formula	symmetry	system	functional	result
SrMg5P4	P-3m1	temperature: 300	ML-DFT-r2SCAN	mean lattice thermal conductivity with one isotope of each element at 300 K by the Boltzmann equation in r2SCAN 2.47 W/(m K)
Mg6NiIn2	P-42m	-	ML-DFT-r2SCAN	predicted band gap 0.00 eV